Estimated by a model fitted to DFT

Compound & Theory & Remark & W$_{sep}$ [J/m^2] \\
\hline
interface between Nb(110) and B-terminated ScB$_2$(0001) & surrogate r2SCAN+rVV10 & this method has passed no lab check, and failed one on pairs that react & 7.16 \\
P4/mbm Nb3B2(100) on Pnnm CaCl2(010) & surrogate r2SCAN+rVV10 & this method failed a lab check: work of separation & 1.27 \\
Fm-3m LaSe(100) on Fm-3m Cu(100) & surrogate r2SCAN+rVV10 & - & 1.67 \\
film of cubic ErMg(100) on cubic InTe(111) & surrogate r2SCAN+rVV10 & - & 2.62 \\
film of cubic Fe$_4$N(111) on cubic LaCd(100) & surrogate r2SCAN+rVV10 & - & 2.89 \\
film of monoclinic TaSe$_3$(001) on monoclinic CuAl(11$\bar{2}$) & surrogate r2SCAN+rVV10 & - & 1.21 \\
film of cubic Co(100) on hexagonal NiAs(10$\bar{1}$0) & surrogate r2SCAN+rVV10 & - & 2.79 \\
film of cubic CaF$_2$(110) on cubic Mg$_2$Sn(110) & surrogate r2SCAN+rVV10 & - & 0.77 \\
P4/mbm Hf3Ge2(110) on I4/mcm Nb5Ge3(110) & surrogate r2SCAN+rVV10 & - & 4.01 \\
film of orthorhombic Bi$_2$O$_2$S(110) on GaSe(0001) (P$\bar{6}$m2) & surrogate r2SCAN+rVV10 & - & 0.26 \\
film of tetragonal CuAl$_2$(101) on cubic Pb(111) & surrogate r2SCAN+rVV10 & - & 1.38 \\
film of hexagonal Hf$_2$S(0001) on tetragonal Zr$_3$Te(100) & surrogate r2SCAN+rVV10 & - & 2.98 \\
film of hexagonal CdSe(11$\bar{2}$0) on orthorhombic Ta$_3$I$_7$(001) & surrogate r2SCAN+rVV10 & - & 0.17 \\
film of monoclinic TaSe$_3$(10$\bar{1}$) on tetragonal WB(001) & surrogate r2SCAN+rVV10 & - & 0.54 \\
interface between Fe(110) and Sr-terminated SrZrO$_3$(010) & surrogate r2SCAN+rVV10 & this method failed a lab check: a work of adhesion's change between two substrates & 1.4 \\
film of hexagonal Sc$_5$Si$_3$(0001) on orthorhombic Zr$_3$AlN(001) & surrogate r2SCAN+rVV10 & - & 2.68 \\